A fitted model's guesses for materials that may not exist (not first-principles results)

The (0001) surface plane of InHgKF₆ (P-31c, #163) (from the bulk band edges) was studied in ML-HSE06, where its ionization potential equals 8.13 eV.
The (001) surface plane of Mn₂BaSi₂O₇ (C2/c, #15) (from the bulk band edges) was studied in ML-r2SCAN+U, where its ionization potential equals 4.89 eV.
Within ML-HSE06, the (001) surface plane of Mg₆Ge₂Si (Immm, #71) (from the bulk band edges) is found to have an ionization potential of 3.88 eV.
Within ML-r2SCAN, the (103) surface of Cd2SrO3 (Immm) (from the bulk band edges) is found to have an ionization potential of 4.27 eV.